Estimated by a model fitted to DFT

ML-predicted r²SCAN+rVV10 gives the interface between Y(0001) and rhombohedral perovskite-structured LaAlO3(10−14) (remark: this method failed a lab check: a work of adhesion's change between two substrates) a work of separation of 2.05 J m-2. ML-predicted r²SCAN+rVV10 gives LiF(100) with a Zr5Te4(110) overlayer (remark: this method failed a lab check: work of separation) a work of separation of 0.35 J m-2. ML-predicted r²SCAN+rVV10 predicts that TaRu(101) with a NiSi(001) overlayer has a work of separation of 4.14 J m-2. ML-predicted r²SCAN+rVV10 gives P42/mnm IrO2(110) on P-62m Yb3Si5(10-11) a work of separation of 3.21 J m-2. ML-predicted r²SCAN+rVV10 predicts that La3TaO7(001) with a ZrGe2(010) overlayer (remark: this method failed a lab check: work of separation) has a work of separation of 2.02 J m-2. ML-predicted r²SCAN+rVV10 gives InF3(10-14) with a RuAl2(101) overlayer a work of separation of 2.2 J m-2. ML-predicted r²SCAN+rVV10 gives SiC(110) [F-43m] with a SrRuO3(100) overlayer (remark: this method failed a lab check: work of separation) a work of separation of 3.35 J m-2. ML-predicted r²SCAN+rVV10 gives TiRu(110) with a Ti5Si3(10-10) overlayer a work of separation of 5.06 J m-2. ML-predicted r²SCAN+rVV10 gives CuInS2(103) with a Bi2SiO5(110) overlayer a work of separation of 0.44 J m-2. ML-predicted r²SCAN+rVV10 predicts that CuSe2(001) with a hexagonal C(0001) overlayer has a work of separation of 0.28 J m-2. ML-predicted r²SCAN+rVV10 predicts that SiC2N4(100) with a ZrIr3(110) overlayer (remark: this method failed a lab check: work of separation) has a work of separation of 1.27 J m-2. ML-predicted r²SCAN+rVV10 predicts that TaS2(0001) with a Zr(10-11) overlayer has a work of separation of 3.99 J m-2.